Estimates, from a fitted model

ML-estimated direct band gap [eV]
Ba3Ca2BeCu6As8 | 0.69
NiGe6Te10 | 0.44
GePdS4 | 2.11
NaBaTmSe3 | 3.06